# Output of a DFT surrogate

formula; functional; remark; electron barrier [eV]
cubic LuPd(111) contact on cubic BP(110); ML-r²SCAN+rVV10 with HSE06 band edges; this method failed a lab check; 1.3